Estimates, from a fitted model

Columns: ML-estimated direct gap [electron volts]; ML-estimated average atomic volume [Å³]; ML-estimated thermal expansion coefficient α [10⁻⁶/K]; ML-estimated band gap [eV]; ML-estimated point of fusion [K]
KCuS | 2.27 23.1 26 2.1 1050
Cs2AgBiBr1.6I4.4 | 2.07 41.4 27 2.0 793
Ga1.57Fe0.43O3 | 3.55 10.50 7.5 2.8 1748
KNbS3 | 1.18 23.8 24 1.2 1162
Cd3H4S2O11 | 5.56 11.08 11 5.2 933
ErFeNi3O6 | 2.47 10.59 10 2.0 1840
SrS3 (strontium trisulfide) | 2.52 22.6 16 2.5 1068
GeS0.34Se0.66 | 1.31 22.0 14 1.3 871
ruthenium iridium selenide (Ru0.9Ir0.1Se2) | 1.08 17.50 9 0.79 1659
Ho0.6S2Tb0.4 | 1.93 20.1 13 1.8 1749
RbEu3Ti2Ag7S11 | 1.55 22.5 15 1.5 1239
ordered ZrZn0.75Cd0.25O3 [Im-3] | 5.10 11.86 8 4.5 1857
cadmium zinc oxide (Cd0.75Zn0.25O) | 2.18 12.43 13 2.5 1547
ytterbium nickel oxide (YbNi2O4) | 1.65 10.65 9 1.7 1871
Nb9Lu5Te3S27 | 0.82 22.2 11 0.64 1541
Mg2GeSiP4 | 2.20 21.3 4.3 2.1 1476
gallium cobalt oxide (Ga1.26Co0.74O3) | 3.41 10.07 8 2.7 2001
potassium aluminum telluride (KAlTe2) | 2.60 32.5 28 2.7 1122
Y4S3N2 | 2.40 20.9 8 2.3 2038
GeO0.9Se0.1 | 2.64 16.72 13 2.2 960
Zr0.98Sb0.02O2 | 5.20 11.44 7.5 5.3 2768
strontium tin silver selenide (Sr3Sn2Ag2Se8) | 1.81 26.8 16 1.6 1181
Sn2SbS1.64Se0.36I3 | 1.52 33.1 22 1.6 677
Cs0.7Na0.3PbI3 | 2.48 43.9 34 1.9 703
Si0.068Ge0.1282S0.7878Sn0.016 | 3.04 25.8 18 2.5 632
MoN2 (molybdenum dinitride) | 1.83 9.72 5.0 1.5 1893
iron gallium silver sulfide (FeGaAg2S4) | 1.64 21.2 5.6 1.8 1199
iridium tin phosphide (IrSn3P3) | 1.08 20.6 9 0.68 1258
Ge3As4S9 | 2.42 24.7 21 2.3 687
bismuth lanthanum telluride (Bi1.9La0.1Te3) | 0.19 33.9 15 0.19 906
CsNd2PSe10 | 2.10 28.9 19 1.8 1042
H6Sn2Te | 3.07 18.08 23 2.9 364